Rough figures, taken from calculations and perturbed at random.

With the approximate hybrid DFT (HSE06) functional, the binding energy (positive if they attract) (between neutral defects) for a S(N)-Sc(Al) pair in AlN works out to 0.46 eV.
Note on an Al(La)-O(i) pair in hexagonal La2O3 (P-3m1): binding energy (positive if they attract) (between neutral defects) with approximate hybrid DFT (HSE06) is 0.2 eV.
[approximate hybrid DFT (HSE06)] The binding energy (positive if they attract) (between neutral defects) for a F(O)-O(i) pair in α-Al2O3 (remark: F_O–O_i(0) has rearranged away from the named sites) is 5.22 eV.
Property: binding energy (positive if they attract) (between neutral defects); system: an Ag(Zn)-V(Zn) pair in OZn; approximate hybrid DFT (HSE06) value: about 1.0 eV.
At the approximate hybrid DFT (HSE06) level, the binding energy (positive if they attract) (between neutral defects) for an Al(Zr)-Sr(Hf) pair in ordered Hf0.5Zr0.5O2 (Pc, chemically ordered alloy) (remark: the host may rearrange around Al_Zr–Sr_Hf(0)) is about 1.77 eV.
The entry for an O(i)-O(i) pair in beta-Ga2O3 (C2/m) records the approximate hybrid DFT (HSE06) binding energy (positive if they attract) (between neutral defects) as about 0.2 eV.
In approximate hybrid DFT (HSE06), the binding energy (positive if they attract) (between neutral defects) associated with an Al(C)-O(C) pair in C (Fd-3m) is 5.9 eV.
For reference, the approximate hybrid DFT (HSE06) binding energy (positive if they attract) (between neutral defects) for Mg on Ga's site next to interstitial Li in zinc-blende GaAs (F-43m) is 1.51 eV.
Approximate hybrid DFT (HSE06) | Fe on Ga's site next to interstitial N in wurtzite GaN (P63mc) | binding energy (positive if they attract) (between neutral defects) | about 1.47 eV
What does approximate hybrid DFT (HSE06) give for the binding energy (positive if they attract) (between neutral defects) of an Y(Al)-Y(Al) pair in AlN? about 0.25 eV.
With exchange and correlation described by approximate hybrid DFT (HSE06), the binding energy (positive if they attract) (between neutral defects) for a Si(Ga)-V(In) pair in CuAu-type In0.5Ga0.5As (chemically ordered alloy) (remark: Si_Ga–v_In can rearrange into a lower defect; v_In can rearrange into a lower defect) is 1.36 eV.
[approximate hybrid DFT (HSE06)] The binding energy (positive if they attract) (between neutral defects) for a Ca(Al)-La(Al) pair in sapphire (Al2O3) is about 0.89 eV.
For reference, the approximate hybrid DFT (HSE06) binding energy (positive if they attract) (between neutral defects) for Sn on Ga's site next to W on In's site in InGaZnO4 (P2/m, an ordered alloy) (remark: Sn_Ga–W_In(+2) can rearrange into a lower defect) is -0.43 eV.
For a system consisting of an Al(Zn)-N(Se) pair in SeZn, the approximate hybrid DFT (HSE06) binding energy (positive if they attract) (between neutral defects) is about 3.10 eV.
Going by approximate hybrid DFT (HSE06), the binding energy (positive if they attract) (between neutral defects) for a Ga(Si)-Si(i) pair in Si (remark: Ga_Si–Si_i(+1) has rearranged away from the named sites) should be 2.04 eV.
Within the approximate hybrid DFT (HSE06) approximation, the binding energy (positive if they attract) (between neutral defects) for a B(Ga)-S(N) pair in GaN takes the value about 0.48 eV.
